Estimates, from a fitted model

# ML-estimated band gap [electron-volts]; ML-estimated thermal expansion coefficient α [10⁻⁶/K]; ML-estimated atomic volume Ω [Å³]
Cs1.88Rb0.12TeI6 1.50 42 44.5
NaTbF$_{4}$ 10.24 17 12.92
Ag$_{2}$BiKS$_{3}$ (#14) 1.56 21 24.4
CsCrSe$_{2}$ 1.34 15 26.3
Rb$_{12}$Na$_{3}$La$_{2}$Sc$_{3}$I$_{30}$ 3.08 35 44.2
Cs$_{0.2}$Rb$_{1.8}$Fe$_{2}$O$_{3}$ 1.85 19 18.32
BaLi$_{2}$Hg$_{2}$O$_{4}$ 2.89 19 15.26
Mn0.59Ni0.41TiO3 (R-3) 2.12 9 10.54